# Estimates from a network trained on simulations for possibly hypothetical materials (not calculations)

At the ML-r2SCAN meta-GGA level, an isolated Cu solute atom in cubic In [Fm-3m, No. 225] shows a heat of solution from its element of 0.72 eV.
At the ML-r2SCAN+rVV10 with HSE06 band edges level, Fm-3m CoO(100) grown on Pm-3m BaZrO3(100) shows a valence offset (film less substrate) of 1.77 eV.
At the ML-r2SCAN+U+rVV10 and HSE06 level, tetragonal AlOBr3 [P4_2/mnm, No. 136] shows a static permittivity of 6.31.
According to ML-r2SCAN+U, monoclinic Zr2V3O8 [C2/m, No. 12] (at T = 300 K) has an isotopically pure lattice thermal conductivity of 13.5 W/(m K).
According to ML-r2SCAN meta-GGA, non-crystalline Al2O3-Y2O3 (37 mol% Y2O3, balance Al2O3) (remark: a learned potential made the glass) has a static dielectric constant of 12.2.
According to ML-HSE06 hybrid DFT, a (201)-oriented orthorhombic AlOF surface [Pnma, No. 62] (from the bulk band edges) has an ionization energy of 10.62 eV.
According to ML-PBEsol + spin-orbit coupling, tetragonal HfNi14Si [P4/mmm, No. 123] has a phonon-limited resistivity at 300 K of 24.8 μΩ cm.
According to ML-HSE06 hybrid DFT, a C-on-P substitution in tetragonal AuP2 [P4_32_12, No. 96] (remark: further charges may be stable) has a transition level above valence band (0/-1) of 0.22 eV.